A fitted model's guesses for possibly hypothetical materials (not first-principles results):

* cubic ScCu3AgP2 (scandium copper silver phosphide) in Pn-3, #201: ML-r²SCAN K0 128 GPa
* K2Na2NpO4 in C2/m: ML-r²SCAN, without spin-orbit coupling, over all directions electron effective mass m* 0.95 m_0